Predictions of a model fitted to DFT for known or invented materials (not first-principles results)

When C2H3N3O5SZn2 [Pnma] is calculated with ML-HSE06, the estimated bandgap energy is 6.34 eV.
When rhombohedral As1 K1 Li1 Na1 [R3m] is calculated with ML-r²SCAN and r²SCAN+rVV10, the static dielectric constant is 10.8.